According to ML-r2SCAN meta-GGA, the Zr–Si antisite pair in HfZr2Si [#164] (charge: 0) has a defect formation energy E_form of a closely spaced antisite pair of 2.82 eV.

According to ML-DFT (PBEsol), Ti2ReAl(210) surface [#225] has an electron work function of 4.05 eV.

According to ML-r2SCAN+rVV10, a neutral Pt vacancy in PtCuAgIn [#216] (Pt-rich conditions) has a defect formation energy of 0.88 eV.

According to ML-r2SCAN meta-GGA, La2AuGa2 [#12] has a bulk elastic modulus of 63 GPa.

According to ML-HSE06 hybrid DFT, Sr2SnGeSe5 [#36] has a predicted energy band gap of 0.00 eV.

At the ML-r2SCAN with HSE06 band edges level, Co incorporated on the O sublattice in Ba2GeO4 [#14] (remark: further charges may be stable) shows a transition level ε(0/-1) measured from the VBM of 4.11 eV.

At the ML-r2SCAN+rVV10 level, Ni2MnSeS2 [#194] shows a bulk elastic modulus of 95 GPa.

According to ML-r2SCAN meta-GGA, Sr3Ga2O6(021) surface [#2] has a VBM depth below vacuum of 4.78 eV.

At the ML-r2SCAN+U level, Cs2KU2O7 [Cmcm] shows a predicted energy band gap of 1.64 eV.

At the ML model of a dielectric-dependent hybrid + SOC level, a SrSn0.75Ti0.25O3/KNbO3 heterostructure, strained to PbZr0.75Ti0.25O3 (001) (remark: this method failed a lab check) shows a conduction band offset ΔEc (positive if lower in SrSn0.75Ti0.25O3) of -1.73 eV.

At the ML-r2SCAN with HSE06 band edges level, the O self-interstitial in AlTaO4 [#52] (growth conditions most conducive to defect formation) (remark: further charges may be stable) shows a formation energy for EF in the middle of the band gap of 3.35 eV.

According to ML-r2SCAN+rVV10, P6_3/mmc C(0001) on R-3m B(01-12) (remark: this method failed a lab check) has an ideal work of separation (W_sep) of 0.41 J/m^2.

According to ML-r2SCAN+rVV10 with HSE06 band edges, Fm-3m LiI(100) on C2/c ZrMo2O8(001) has a valence band offset ΔEv (positive if lower in ZrMo2O8) of 2.81 eV.

According to ML-r2SCAN meta-GGA, CrB2 on ZnTe(001) has a γ_int of 1.86 J/m^2.

According to ML-r2SCAN meta-GGA, MgAu4Zn5 [#123] has an intraband plasma frequency of 8.25 eV.

At the ML-r2SCAN+rVV10 level, I4/mmm K2MgH4(001) on Pm-3m BaSnO3(110), fit 4 (remark: this method failed a lab check) shows an ideal work of separation (W_sep) of 0.41 J/m^2.